# Output of a DFT surrogate for possibly hypothetical materials

[ML-HSE06] Cu3ZnSe3S (space group Cm): predicted band gap = 0.00 eV
[ML-HSE06] AcRe2O8Br (space group C2/m): predicted band gap = 3.83 eV
[ML-HSE06] Sn5Te4O (space group I4/mmm): predicted band gap = 0.00 eV
[ML-HSE06] rhombohedral Ta3WTe7Se (space group R3m, #160): predicted band gap = 0.00 eV
[ML-HSE06] orthorhombic La9ZrIn3Ru2N6O14 (space group Pnma, #62): predicted band gap = 1.55 eV
[ML-HSE06] tetragonal AgFeO (space group P4/nmm, #129): predicted band gap = 0.00 eV
[ML-HSE06] cubic Zr7S8 (space group Fm-3m, #225): predicted band gap = 0.00 eV
[ML-GW (G0W0 from r²SCAN)] tetragonal ordered Sr0.2Ca0.8S (space group I4/mmm, #139): predicted band gap = 4.36 eV
[ML-HSE06+D3] AlTaMoO7 (space group P213): predicted band gap = 5.11 eV
[ML-HSE06] orthorhombic LiLaUS4 (space group Imma, #74): predicted band gap = 2.41 eV
[ML-HSE06] cubic Tb3Ga5O12 (space group Ia-3d, #230) (remark: 4f levels left out): predicted band gap = 5.29 eV
[ML-G0W0 with spin-orbit coupling] monoclinic TiZr2Cl6 (space group Cm, #8): predicted band gap = 1.49 eV